The following values are all machine-learning estimates of the named functional's results, rather than calculations or measurements. Some random noise has been added.

Using ML-r2SCAN, we find that the segregation energy (final minus initial energy as the dopant leaves the semiconductor interior for the best interface site) for one N atom in place of a host Si atom at an interface site in the Mo₃Ga (relaxed from COD 4003990)/Si(001) stack (remark: an idealized interface) is -1.8 eV.
At the ML-HSE06 level, the pairing energy (neutral pair from neutral constituents, isolated defects minus complex) for P at the Si position neighboring Pd at the Si position in zinc blende Si<sub>0.5</sub>Ge<sub>0.5</sub> (No. 216, ordered alloy) is 1.76 eV.
If ML-HSE06 is used for Te substituting for O neighboring Cr substituting for Zr (Te_O–Cr_Zr) in zircon-type ZrSiO₄, the resulting association energy for neutral defects (isolated defects minus complex) is about 2.64 eV.
The value we adopt for the ML-HSE06 binding energy (positive if they attract) (between neutral defects) of Zn on the Ge site adjacent to C on the Ge site in zinc-blende GeSi (No. 216, compositionally ordered alloy) is about 0.2 eV.
ML-HSE06 puts the association energy for neutral pair from neutral constituents (isolated defects minus complex) for a Br substitutional paired with a Sn substitutional (Br_Ge–Sn_Ge) in α-Ge at 0.8 eV.
The short answer is that the ML-r2SCAN work of separation after relaxation for the V(110)/fluorite-structured PbF₂(111) interface after the addition of 10.0 N atoms per square nanometre (remark: not checked against measurements) is 0.39 J/m².
Estimated separation energy per unit area (after relaxation, impurity kept on the side that minimizes the energy) for a layer of Ni(001) on a substrate of TiO2-terminated cubic perovskite-structured SrTiO₃(001) with B at a dose of 1.1e15 cm^-2 sandwiched between them (remark: not checked against measurements) (ML-r2SCAN): 2.01 J/m².
If you need the segregation energy (best interface site versus semiconductor bulk, negative values favour pile-up) for the Zn-on-Ge substitution at the boundary between Ge(001) and a film of V₅Si₃ (relaxed from COD 1539602) (remark: an idealized interface), ML-r2SCAN gives -0.65 eV.
In this work, the binding energy of the complex (neutral defects, positive if bound) for a Pt-on-Ge substitution adjacent to an Au-on-Si substitution in zincblende Si0.5Ge0.5 (alloy in an ordered configuration) at the ML-HSE06 level is 0.2 eV.
ML-r2SCAN segregation energy (energy change on moving the dopant from inside the semiconductor to its most stable interface site) for B occupying one Si site where Co meets Si(001) (remark: an idealized interface): -1.4 eV.
